## HfV2MoO10 [Cm]
ML-r2SCAN+rVV10 results
predicted band gap: 2.6 eV

## ordered CsRb<sub>1.5</sub>K<sub>0.5</sub>TaO<sub>4</sub> [R3]
ML-DFT (r2SCAN) results
static dielectric constant: 7

## melt-quenched amorphous SiO<sub>2</sub>-La<sub>2</sub>O<sub>3</sub>-MgO-Al<sub>2</sub>O<sub>3</sub> (19.7 mol% MgO, 9.8 mol% La<sub>2</sub>O<sub>3</sub> and 5.8 mol% Al<sub>2</sub>O<sub>3</sub>, balance SiO<sub>2</sub>)
ML-DFT (r2SCAN) results
remark: a learned potential made the glass
formation energy: -3.1 eV/atom

## arsenene monolayer on a Ni(111) electrode
ML-r2SCAN+rVV10 with HSE06 band edges results
remark: this method failed a lab check
electron barrier: 0.9 eV

## RuCuNbZr<sub>3</sub> [P4/mmm]
ML-DFT (r2SCAN) results
shear modulus: 50 GPa

## Ta<sub>6</sub>KSe<sub>8</sub> [P-3]
ML-hybrid DFT (HSE06) results
predicted band gap: 0.0 eV

## orthorhombic CrHO₄Si [Pmc2₁, no. 26], (010) slab
ML-RPBE results
adsorption energy of H by RPBE: 0.6 eV

## P4/ncc Sr<sub>3</sub>SiO<sub>5</sub>(101)/F-43m BP(110) interface
ML-r2SCAN+rVV10 with HSE06 band edges results
valence offset (film less substrate): -2.1 eV

## I4/mmm Ba<sub>2</sub>ZrS<sub>4</sub>(101) covered by P6<sub>3</sub>/mmc MoTe<sub>2</sub>(0001)
ML-r2SCAN+rVV10 results
remark: this method failed a lab check
work of separation: 0.3 J/m²

## Sn<sub>2</sub>Ca<sub>5</sub>As<sub>6</sub> [Pbam], Sb<sub>Sn</sub> center
ML-DD-RSH-CAM results
remark: further charges may be stable
transition level above valence band (+1/0): 0.6 eV

## melt-quenched amorphous Si<sub>0.76</sub>B<sub>0.14</sub>Nb<sub>0.1</sub>O<sub>1.98</sub>
ML-DFT (r2SCAN) results
remark: a learned potential made the glass
static dielectric constant: 4.3

## melt-quenched amorphous Si<sub>0.77</sub>Al<sub>0.17</sub>Ti<sub>0.06</sub>O<sub>1.915</sub>
ML-DFT (r2SCAN) results
remark: a learned potential made the glass
predicted gap with tail states: 3.5 eV

## Ca(IO3)2 [P21]
ML-r2SCAN and r2SCAN+rVV10 results
electronic permittivity: 3.4

## Rb2NaBiBr6 [P21/c]
ML-r2SCAN+rVV10 results
bulk modulus: 18 GPa

## ScGa4H9O12 [P21]
ML-r2SCAN+D4 results
shear modulus: 30 GPa

## AgAl2PSe2 [I-4m2]
ML-r2SCAN+rVV10 results
mean lattice thermal conductivity with one isotope of each element at 300 K by the Boltzmann equation in r2SCAN: 2.1 W/(m K)